# Properties predicted by machine learning for materials that may not exist (not calculations)

ML-r²SCAN run on amorphous SiO2/HfO2 with an oxide layer of 75% V and 25% Tc (remark: a learned potential made the glass; this method failed a lab check; the HfO2 is largely crystalline) finished: shift in threshold voltage = -0.234 V
ML-r²SCAN run on amorphous SiO2–HfO2 dielectric stack incorporating a layer of C–Gd–O with cation fractions of 50% C and 50% Gd (remark: a learned potential made the glass; this method failed a lab check; the HfO2 is largely crystalline) finished: shift in threshold voltage = -0.480 V
ML-r²SCAN run on stack with a mixed oxide of protactinium (50%) and thulium (50%) between amorphous SiO2 and amorphous HfO2 at a coverage of 3.6×10¹⁴ cations/cm² (remark: a learned potential made the glass; this method failed a lab check; the HfO2 is largely crystalline) finished: shift in threshold voltage = -0.101 V
ML-r²SCAN run on amorphous SiO2–HfO2 dielectric stack incorporating a layer of W–Dy–O with cation fractions of 50% W and 50% Dy (remark: a learned potential made the glass; this method failed a lab check; the HfO2 is largely crystalline) finished: shift in threshold voltage = -0.205 V
ML-r²SCAN run on amorphous SiO2–HfO2 dielectric stack incorporating a layer of Sr–Sm–O with cation fractions of 50% Sr and 50% Sm (remark: a learned potential made the glass; this method failed a lab check; the HfO2 is largely crystalline) finished: shift in threshold voltage = -0.880 V
ML-r²SCAN run on amorphous SiO2/HfO2 with an oxide layer of 75% Dy and 25% Te (remark: a learned potential made the glass; this method failed a lab check; the HfO2 is largely crystalline) finished: shift in threshold voltage = -0.418 V
ML-r²SCAN run on amorphous SiO2–HfO2 dielectric stack incorporating a layer of Nd–Al–O with cation fractions of 75% Nd and 25% Al (remark: a learned potential made the glass; this method failed a lab check; the HfO2 is largely crystalline) finished: shift in threshold voltage = -0.455 V
ML-r²SCAN run on amorphous SiO2/HfO2 with an oxide layer of 75% Yb and 25% C (remark: a learned potential made the glass; this method failed a lab check; the HfO2 is largely crystalline) finished: shift in threshold voltage = -0.264 V